According to ML-r2SCAN with HSE06 band edges, the Ac vacancy (V_Ac) in orthorhombic Ac₂S₃ (actinium(III) sulfide) in Pnma, No. 62 (optimal growth conditions for forming the defect) (remark: further charges may be stable) has a formation energy with Fermi level in mid gap of 2.12 eV. At the ML-r2SCAN with HSE06 band edges level, Te vacancy in MgBeTe2 in I-42d (in the growth that favours it most) (remark: further charges may be stable) shows a formation energy with Fermi level in mid gap of 2.96 eV. At the ML model of the study of a defect (r2SCAN, against HSE06's band edges) level, the As interstitial (Asᵢ) in orthorhombic Sn₃GeSe₄ in Pmc2₁, No. 26 (remark: further charges may be stable) shows a defect's formation energy in mid-gap, under the growth that favours it of 1.88 eV. According to ML-r2SCAN with HSE06 band edges, a Sr-on-Lu antisite (Sr_Lu) in triclinic SrLu₂Si₃O₁₀ in P-1, No. 2 (optimal growth conditions for forming the defect) (remark: further charges may be stable) has a formation energy with Fermi level in mid gap of 0.03 eV. According to an ML model of the study of a defect (r2SCAN, against HSE06's band edges), Sb replacing Ge (Sb_Ge) in tetragonal Ag₆GeO₄(SO₄) in I4₁/amd, No. 141 (remark: further charges may be stable) has a defect's formation energy in mid-gap, under the growth that favours it of 1.60 eV. At the ML-r2SCAN+rVV10 with HSE06 band edges level, Pm replacing Cu (Pm_Cu) in trigonal BaCu₂GeSe₄ in P3₁21, No. 152 (optimal growth conditions for forming the defect) (remark: further charges may be stable) shows a formation energy with Fermi level in mid gap of 2.86 eV. At the ML model of the study of a defect (r2SCAN, against HSE06's band edges, with one trapped carrier's self-interaction removed) level, interstitial Cu in Ba2NdRuO6 in C2/m (remark: further charges may be stable) shows a defect's formation energy in mid-gap, under the growth that favours it of 1.91 eV. According to ML-r2SCAN with HSE06 band edges, the Ti vacancy (Vac_Ti) in monoclinic cobalt titanium vanadium oxide (CoTiVO₅) in C2/c, No. 15 (optimal growth conditions for forming the defect) (remark: further charges may be stable) has a formation energy with Fermi level in mid gap of 2.43 eV. At the ML-r2SCAN with HSE06 band edges level, Ti on Ta's site in K3Na8Li4Ta3O15 in P-1 (in the growth that favours it most) (remark: further charges may be stable) shows a formation energy with Fermi level in mid gap of -0.08 eV. According to ML-r2SCAN with HSE06 band edges, S on O's site in ZnGa2O4 in Imma (in the growth that favours it most) (remark: further charges may be stable) has a formation energy with Fermi level in mid gap of 1.93 eV. According to an ML model of the study of a defect (r2SCAN+rVV10, against HSE06's band edges, with one trapped carrier's self-interaction removed), Co replacing Mg (Co_Mg) in orthorhombic cesium magnesium cadmium telluride (Cs₄Mg₃Cd₃Te₈) in I222, No. 23 (remark: further charges may be stable) has a defect's formation energy in mid-gap, under the growth that favours it of 0.52 eV. According to ML-r2SCAN+rVV10 with HSE06 band edges, a Se self-interstitial (Seᵢ) in triclinic K₄Ta₃Be₆NbMo₂Se₂₄ in P-1, No. 2 (optimal growth conditions for forming the defect) (remark: further charges may be stable) has a formation energy with Fermi level in mid gap of 0.65 eV.